ML estimates for possibly hypothetical materials

Q: What does ML-r²SCAN give for an isolated V impurity in hexagonal Sc (space group No. 194)?
A: The solution energy relative to the elemental solute is 0.68 eV.